Estimates, from a fitted model

# ML-estimated index n; ML-estimated formation enthalpy [eV per atom]; ML-estimated bandgap [eV]; ML-estimated average atomic volume [Å³]; ML-estimated shear modulus [GPa]
Na2CdTe2O8 = 1.83, -1.5, 3.4, 12.7, 41.0
Ba2Mg2SF6 = 1.64, -3.7, 5.8, 16.0, 36.8
Li2CaC2O6 (R-3m) = 1.61, -2.3, 7.0, 10.5, 33.2
Ba6GaN5 (P63/mcm) = 2.53, -0.72, 1.0, 25, 20.2
EuLiSbF = 2.76, -2.2, 0.9, 21, 21.2
KBe2SbO3H2 = 1.98, -1.7, 2.7, 14.1, 20.1
TbNdO3 (Pnma) = 2.09, -3.8, 5.1, 14.8, 70
Li2Ca2(SO4)3 = 1.56, -2.3, 8.0, 12.2, 25.7
BaSiP2 (I-42d) = 2.96, -0.9, 1.9, 25, 28.9
Ag6Se2ClO8F = 1.91, -0.66, 2.5, 15.4, 9.2
SiPb2Br2O3 = 2.10, -1.8, 3.8, 21, 16.0
K0.97Cs0.03LiSO4 = 1.47, -2.1, 7.8, 14.2, 18.0
RbSbO3 = 1.74, -1.8, 4.1, 16.2, 34.7
Al0.45Sc0.55N = 2.58, -1.9, 3.1, 10.5, 135
MoCl6 = 2.27, -0.9, 2.1, 26, 6.8
Sr4MnPb3F24 = 1.55, -2.9, 3.5, 14.0, 20.7